Machine-learning estimates, not calculations

Crystal, Functional, Work of separation [J/m²]
hexagonal Ta5N6(0001)/cubic MgAu(111) interface, estimated r2SCAN+rVV10, 2.08
monoclinic As2Te3(001)/rhombohedral TlBiS2(0001) interface, estimated r2SCAN+rVV10, 0.3
hexagonal FeSn(0001)/α-Ti3AlC2(0001) interface, estimated r2SCAN+rVV10, 4.08
trigonal Ni2In3(01-11)/α-Pt2Si(101) interface, estimated r2SCAN+rVV10, 2.19